Surrogate-model predictions

[ML-r²SCAN+rVV10] CaF₂(111) [Fm3̄m] on GaAs(111)B [F4̄3m]: work of separation per unit area = 0.48 J m⁻²
[ML-r²SCAN+rVV10] N-ended Ti₃AlN(111)/Pd(001) interface (remark: this method has passed no lab check, and failed one on pairs that react): interface separation energy = 3.96 J m⁻²